* Sr0.5Ca0.5Zr0.25Ti0.75O3/KTaO3 heterostructure grown on SrZr0.5Sn0.5O3(001): an ML model of a dielectric-dependent hybrid + SOC (remark: this method failed a lab check) valence-band edge of Sr0.5Ca0.5Zr0.25Ti0.75O3 above that of KTaO3 0.1 eV
* CaZrTeSe6 [P-31c]: ML-DFT-HSE06 clamped-ion dielectric permittivity ε(∞) 10